Surrogate-model predictions

{"formula": "film of YAg(100) on HfTe3(001)", "xc": "ML-estimated r2SCAN+rVV10", "work of interfacial separation [J/m2]": 2.42}